1. Ga4Pd9 [P-43m]: ML-r²SCAN ε_2 at 5 eV excluding the intraband (Drude) term 6.21
2. NaMgH3 [P63/mmc], at 300 K: ML-r²SCAN ω at 50% κ_ph accumulation 88.3 1/cm